ML-r²SCAN+rVV10 predicts that monolayer antimonene on Mo(111) has a rigid work of separation of 4.1 J m⁻².
ML-r2SCAN meta-GGA gives the (001) surface of YBi3O6 [I-42m] an ionization potential (IP) of 4.9 eV.
ML-r2SCAN meta-GGA gives Zr₄MnCu intermetallic [P4/mcc] a plasma frequency of 2.3 eV.
ML-r²SCAN+D3 predicts that amorphous Sb16As14Te59Se11 (remark: a learned potential made the glass) has a form. energy of 0.0 eV/atom.
ML-HSE06 hybrid DFT predicts that cesium mercury arsenide (CsHgAs) [P6̄m2] has an estimated energy band gap of 0.1 eV.
ML-r2SCAN meta-GGA predicts that Ga1 Nd2 O3 S3 Y1 [P1] has a shear modulus μ of 48 GPa.
ML-r2SCAN meta-GGA predicts that amorphous Ti60Si40 oxide (remark: a learned potential made the glass) has a form. energy of -2.9 eV/atom.
ML-r2SCAN meta-GGA gives a (110) slab of scandium hafnium carbide (ScHf₅C₄) [I4/m] a vacuum work function of 3.1 eV.